- tetragonal InAg5F8 (I-4): ML-r²SCAN shifted to the HSE06 gap n(589 nm) 1.9
- CsK3Ag2Bi2 (Pm): ML-r²SCAN shifted to the HSE06 gap + spin-orbit coupling n(589 nm) 4.0
- Na3TlTe2O8 (P-3m1): ML-r²SCAN shifted to the HSE06 gap n(589 nm) 1.8
- rhombohedral KBiC2O6 (R-3): ML-r²SCAN shifted to the HSE06 gap + spin-orbit coupling n(589 nm) 1.9